Cu1 P2 Y1 Zn1 in P3m1
functional: ML-r²SCAN shifted to the HSE06 gap
refractive index for 589 nm light polarised normal to the c axis: 4.70

Al4 O9 Sc2 in P-3c1
functional: ML-r²SCAN shifted to the HSE06 gap
refractive index for 589 nm light polarised normal to the c axis: 1.87